Machine-learning estimates, not calculations

| compound | symmetry | case | functional | remark | result |
|---|---|---|---|---|---|
| cubic MgO | Fm-3m | Ge incorporated on the Mg sublattice neighboring interstitial Fe | estimated hybrid DFT (HSE06) | shallow levels aren't counted | (5+/4+) thermodynamic transition level above the valence band edge 0.67 eV |
| monoclinic HfZrO4 | Pc | F incorporated on the O sublattice neighboring the Hf self-interstitial, alloy in an ordered configuration | ML-estimated hybrid DFT (HSE06) | shallow levels aren't counted | (4+/3+) thermodynamic transition level above the valence band edge 3.6 eV |